# Estimates from a network trained on simulations for possibly hypothetical materials (not calculations)

| compound | space group | theory | γ_surf [J m-2] |
|---|---|---|---|
| intermetallic MnPtCu2(105) surface | No. 119 | ML-r²SCAN | 1.80 |